| Formula | Symmetry | System | Functional | Remark | Result |
|---|---|---|---|---|---|
| Ti5Si2Te | I4/mcm | (100) surface | ML-r2SCAN meta-GGA | - | surface energy σ 1.68 J/m2 |
| a-MoHfSi (atomic ratio Mo:Hf:Si = 69:7:24) | - | - | ML-r2SCAN meta-GGA | a learned potential made the glass; the modulus is about 15% above a fully relaxed glass's | modulus of elasticity 190 GPa |
| InGa7O12 | P-1 | Sn on In's site | ML-HSE06 hybrid DFT | further charges may be stable | (+1/0) donor level above the valence band 3.94 eV |
| Rb2MoO4 | Pnma | (010) surface | ML-r²SCAN+rVV10 | - | valence band maximum below the vacuum level 6.50 eV |
| Ge16Zn3Zr5 | P-43m | - | ML-r2SCAN meta-GGA | - | compression modulus 96 GPa |
| Mg3Ta2Te8 | Pbam | Ta vacancy (V_Ta) | ML-HSE06 hybrid DFT | further charges may be stable | (0/-1) acceptor level above the valence band 0.52 eV |
| C3CuW2 | P-6m2 | neutral C vacancy (V_C), C-rich regime | ML-r2SCAN meta-GGA | - | defect formation enthalpy ΔH_f 0.22 eV |
| amorphous Sb36P6Zr4Se54 | - | - | ML-r²SCAN+rVV10 | a learned potential made the glass | mass per unit volume 5.08 g/cm3 |